Estimates, from a fitted model

Columns: ML-estimated elastic constant C11 [GPa]; ML-estimated total thermal conductivity [W/m·K]; ML-estimated bulk modulus K [GPa]; ML-estimated formation enthalpy [eV/atom]; ML-estimated volume per atom [Å³]
Co21Ni3Pd: 270 96 190 -0.01 11.3
AuCrNi: 210 18.0 150 -0.05 13.9
KBr0.8Cl0.2: 36 2.81 16 -2.08 35
O18P3Tm4Y3: 250 2.74 150 -3.63 12.2
CsLiO4W: 47 1.47 22 -2.38 19.2
PdSi2: 190 29.5 140 -0.33 15.4
Mn0.837Ni0.093O: 220 5.3 150 -1.96 10.8
Mn2.6Ge1.4: 160 6.7 80 -0.19 13.7
C2CaNiO6: 220 4.92 100 -1.99 10.4
Ca0.12Mn1.8225Al1.98Fe0.47Co0.6075Si3O12: 310 4.16 180 -2.87 9.8
NdAs12Ru4: 230 3.22 130 -0.49 18.1
hexagonal Pr0.4Ce0.6 (No. 194): 37 6.7 25 -0.08 34
TiVZn: 170 17.6 120 -0.14 15.2
FeLu2Nd4Si2: 100 1.26 61 -0.48 26
CoF4Zn: 140 3.07 100 -2.46 11.7
B2C2Mn4Re: 410 14.7 240 -0.28 9.3
CsGa4: 66 16.5 37 -0.21 25
B2FeS4: 160 5.7 72 -0.58 15.6
Co0.25Cu0.75: 190 92 150 0.07 11.6
cubic K0.25Na0.75Cl (No. 225): 47 3.90 23 -2.17 25
KMnBr3: 32 0.82 17 -1.57 30
Ta8W: 290 42.3 210 -0.03 17.8
Y0.01Hf0.99O1.909: 390 7.7 200 -3.92 11.4
Al2NiSe4: 100 3.99 39 -0.88 22
Br18CdCs10Hg3: 22 0.348 11 -1.60 40
Mg1.8Ca0.2Ge: 110 3.29 54 -0.41 22
Rh0.9Au0.1: 390 89 250 0.04 14.1
K2Pd0.01Ti0.99F6: 52 1.96 28 -3.45 14.5
Ru2Si2Tm: 270 28.9 160 -0.88 16.1
Co2.6Fe0.4O4: 290 8.1 210 -1.39 9.6
B2Rh: 380 49.4 260 -0.26 8.9
Cs3NaCr2O8: 52 1.28 28 -2.10 19.1